formula  theory  remark  result
β-Al0.25Ga1.75O3/β-Ga2O3 on β-Al1.25In0.5Ga0.25O3(−201)  an ML model of a dielectric-dependent hybrid + spin-orbit coupling  this method failed a lab check  conduction-band offset (β-Ga₂O₃ minus β-Al₀.₂₅Ga₁.₇₅O₃) -0.16 eV
β-Al0.25In0.5Ga1.25O3/β-Al1.25Ga0.75O3 on β-Ga2O3(−201)  an ML model of a dielectric-dependent hybrid + spin-orbit coupling  this method failed a lab check  conduction-band offset (β-Al₁.₂₅Ga₀.₇₅O₃ minus β-Al₀.₂₅In₀.₅Ga₁.₂₅O₃) 1.08 eV
β-Al0.75Ga1.25O3/β-Al1.25In0.5Ga0.25O3 on β-Al0.75In0.5Ga0.75O3(010)  an ML model of a dielectric-dependent hybrid + spin-orbit coupling  this method failed a lab check  conduction-band offset (β-Al₁.₂₅In₀.₅Ga₀.₂₅O₃ minus β-Al₀.₇₅Ga₁.₂₅O₃) -0.27 eV
LaScO3/AgNbO3 on Ba0.5Sr0.5HfO3(001)  an ML model of a dielectric-dependent hybrid + spin-orbit coupling  this method failed a lab check  conduction-band offset (AgNbO₃ minus LaScO₃) -3.05 eV
LaAl0.75Sc0.25O3/Ba0.5Sr0.5TiO3 on Sr0.5Pb0.5TiO3(001)  an ML model of a dielectric-dependent hybrid + spin-orbit coupling  this method failed a lab check  conduction-band offset (Ba₀.₅Sr₀.₅TiO₃ minus LaAl₀.₇₅Sc₀.₂₅O₃) -2.53 eV
NaTa₀.₂₅Sb₀.₇₅O₃/PbSnO₃ heterojunction on a (001) BaSnO₃ substrate  an ML model of a dielectric-dependent hybrid + spin-orbit coupling  this method failed a lab check  conduction-band offset (PbSnO₃ minus NaTa₀.₂₅Sb₀.₇₅O₃) 0.67 eV
PbTiO₃/CaTiO₃ heterojunction on a (001) LaAl₀.₇₅Sc₀.₂₅O₃ substrate  an ML model of a dielectric-dependent hybrid + spin-orbit coupling  this method failed a lab check  conduction-band offset (CaTiO₃ minus PbTiO₃) 0.32 eV
PbTiO3/LaGa0.25Sc0.75O3 on Ba0.5Ca0.5TiO3(001)  an ML model of a dielectric-dependent hybrid + spin-orbit coupling  this method failed a lab check  conduction-band offset (LaGa₀.₂₅Sc₀.₇₅O₃ minus PbTiO₃) 2.97 eV
PbHf₀.₇₅Sn₀.₂₅O₃/Ba₀.₅Pb₀.₅ZrO₃ heterojunction on a (001) KSbO₃ substrate  an ML model of a dielectric-dependent hybrid + spin-orbit coupling  this method failed a lab check  conduction-band offset (Ba₀.₅Pb₀.₅ZrO₃ minus PbHf₀.₇₅Sn₀.₂₅O₃) 0.86 eV
K0.5Na0.5TaO3/CaTi0.75Ge0.25O3 on SrTiO3(001)  an ML model of a dielectric-dependent hybrid + spin-orbit coupling  this method failed a lab check  conduction-band offset (CaTi₀.₇₅Ge₀.₂₅O₃ minus K₀.₅Na₀.₅TaO₃) 0.18 eV
La₀.₅Y₀.₅Ga₀.₅Lu₀.₅O₃/BaSn₀.₂₅Ti₀.₇₅O₃ heterojunction on a (001) SrTiO₃ substrate  an ML model of a dielectric-dependent hybrid + spin-orbit coupling  this method failed a lab check  conduction-band offset (BaSn₀.₂₅Ti₀.₇₅O₃ minus La₀.₅Y₀.₅Ga₀.₅Lu₀.₅O₃) -3.39 eV
PbZrO₃/Sr₀.₅Pb₀.₅SnO₃ heterojunction on a (001) SrZr₀.₂₅Ti₀.₇₅O₃ substrate  an ML model of a dielectric-dependent hybrid + spin-orbit coupling  this method failed a lab check  conduction-band offset (Sr₀.₅Pb₀.₅SnO₃ minus PbZrO₃) -0.35 eV
β-AlGaO₃/β-Al₀.₇₅In₀.₂₅GaO₃ heterojunction on a (2̄01) β-Al₀.₇₅Ga₁.₂₅O₃ substrate  an ML model of a dielectric-dependent hybrid + spin-orbit coupling  this method failed a lab check  conduction-band offset (β-Al₀.₇₅In₀.₂₅GaO₃ minus β-AlGaO₃) -0.37 eV
SrZr₀.₅Sn₀.₅O₃/LaAl₀.₅Y₀.₅O₃ heterojunction on a (001) SrTiO₃ substrate  an ML model of a dielectric-dependent hybrid + spin-orbit coupling  this method failed a lab check  conduction-band offset (LaAl₀.₅Y₀.₅O₃ minus SrZr₀.₅Sn₀.₅O₃) 0.45 eV
Ba₀.₅Sr₀.₅Zr₀.₂₅Sn₀.₇₅O₃/KNbO₃ heterojunction on a (001) LaScO₃ substrate  an ML model of a dielectric-dependent hybrid + spin-orbit coupling  this method failed a lab check  conduction-band offset (KNbO₃ minus Ba₀.₅Sr₀.₅Zr₀.₂₅Sn₀.₇₅O₃) -1.72 eV
KTaO₃/Ba₀.₅Pb₀.₅ZrO₃ heterojunction on a (001) BaZr₀.₇₅Sn₀.₂₅O₃ substrate  an ML model of a dielectric-dependent hybrid + spin-orbit coupling  this method failed a lab check  conduction-band offset (Ba₀.₅Pb₀.₅ZrO₃ minus KTaO₃) 1.34 eV
β-AlIn₀.₂₅Ga₀.₇₅O₃/β-In₀.₂₅Ga₁.₇₅O₃ heterojunction on a (001) β-Ga₂O₃ substrate  an ML model of a dielectric-dependent hybrid + spin-orbit coupling  this method failed a lab check  conduction-band offset (β-In₀.₂₅Ga₁.₇₅O₃ minus β-AlIn₀.₂₅Ga₀.₇₅O₃) -0.69 eV
β-AlGaO3/β-AlIn0.25Ga0.75O3 on β-Al0.75Ga1.25O3(001)  an ML model of a dielectric-dependent hybrid + spin-orbit coupling  this method failed a lab check  conduction-band offset (β-AlIn₀.₂₅Ga₀.₇₅O₃ minus β-AlGaO₃) -0.44 eV
LaScO3/LaGa0.5In0.5O3 on LaInO3(001)  an ML model of a dielectric-dependent hybrid + spin-orbit coupling  this method failed a lab check  conduction-band offset (LaGa₀.₅In₀.₅O₃ minus LaScO₃) -1.07 eV
β-AlGaO3/β-Al0.75Ga1.25O3 on β-Al1.5Ga0.5O3(001)  an ML model of a dielectric-dependent hybrid + spin-orbit coupling  this method failed a lab check  conduction-band offset (β-Al₀.₇₅Ga₁.₂₅O₃ minus β-AlGaO₃) -0.31 eV
LaScO₃/KNb₀.₅Sb₀.₅O₃ heterojunction on a (001) SrHfO₃ substrate  an ML model of a dielectric-dependent hybrid + spin-orbit coupling  this method failed a lab check  conduction-band offset (KNb₀.₅Sb₀.₅O₃ minus LaScO₃) -2.25 eV
β-Al1.5In0.5O3/β-AlGaO3 on β-Al1.5Ga0.5O3(−201)  an ML model of a dielectric-dependent hybrid + spin-orbit coupling  this method failed a lab check  conduction-band offset (β-AlGaO₃ minus β-Al₁.₅In₀.₅O₃) 0.03 eV
β-AlGaO₃/β-Al₀.₅In₀.₅GaO₃ heterojunction on a (001) β-Al₁.₂₅In₀.₂₅Ga₀.₅O₃ substrate  an ML model of a dielectric-dependent hybrid + spin-orbit coupling  this method failed a lab check  conduction-band offset (β-Al₀.₅In₀.₅GaO₃ minus β-AlGaO₃) -1.02 eV
SrSnO₃/NaTa₀.₅Sb₀.₅O₃ heterojunction on a (001) NdGaO₃ substrate  an ML model of a dielectric-dependent hybrid + spin-orbit coupling  this method failed a lab check  conduction-band offset (NaTa₀.₅Sb₀.₅O₃ minus SrSnO₃) 0.61 eV